Values estimated by a neural network for real and hypothetical materials.

| formula | space group | case | theory | remark | result |
|---|---|---|---|---|---|
| orthorhombic CsGd2CuS4 | Cmcm | Cl atom occupying a S lattice site (Cl_S) | ML-r2SCAN+rVV10 with HSE06 band edges | further charges may be stable | (+/0) CTL above the VBM 1.94 eV |
| La0.5Y0.5LuO3/La0.5Bi0.5In0.5Lu0.5O3 heterojunction, strained to Sr0.5Pb0.5Sn0.75Ti0.25O3 (001) | - | - | an ML model of a dielectric-dependent hybrid+SOC | this method failed a lab check | barrier height for holes going from the first layer to the second layer -0.30 eV |